Surrogate-model predictions

According to ML-predicted HSE06, one H atom in an interstitial position immediately neighbouring the Li_i defect in monoclinic HfO2 has a neutral-state association energy of 3.36 eV.